ML-r2SCAN gives amorphous HfO2 covered by Mo3Pt, interfacial oxygen 4.5 nm⁻² (remark: a learned potential made the glass) a unrelaxed work of separation of 3.07 J/m².

ML-r2SCAN gives the (0001) face of Mg4Rh2Cu (space group R-3m) a surface energy of 1.00 J/m2.

ML-DD-RSH-CAM predicts that Mn on C's site in C6H13CdNO9 (space group P21) (remark: further charges may be stable) has a transition level above valence band (0/-1) of 4.91 eV.

ML-r2SCAN+rVV10 predicts that ScInO3 (space group C2/m) has a formation energy of -2.86 eV/atom.

ML-r2SCAN+U gives MnNb3O8 (space group C2) an electron effective mass of 3.2 m_e.

ML-r2SCAN predicts that the (011) face of Zn3Ta4O13 (space group P-1) has an ionization potential of 7.47 eV.

ML-r2SCAN+rVV10 with HSE06 band edges gives a tetragonal Sr2Nb5O9(001) contact to tetragonal BaSrTi2O6(110) [perovskite (100)] (remark: this method failed a lab check) an electron barrier of 0.18 eV.

ML-r2SCAN predicts that YAgAl2 (space group R-3m) has a plasma frequency of 3.53 eV.

ML-r2SCAN predicts that amorphous Ta0.63Si0.29Al0.08O2.275 (remark: a learned potential made the glass) has a formation energy of -2.94 eV/atom.

ML-r2SCAN predicts that Mn5CP2 (space group Pnma) has a plasma frequency of 1.75 eV.

ML-HSE06 gives Sr4Sb2Se (space group Fd-3m) a predicted band gap of 1.60 eV.

ML-HSE06 gives V_P in CdGeP2 (space group Pna2_1) (remark: further charges may be stable) a transition level above valence band (0/-1) of 0.76 eV.